Surrogate-model predictions

4H-SiC, (H(i) + Mg(C)) complex by ML-HSE06 => pair binding energy (Mg(C)^2- + H(i)^1+ ⇌ (Mg(C)–H(i))^1-, positive = bound) 2.61 eV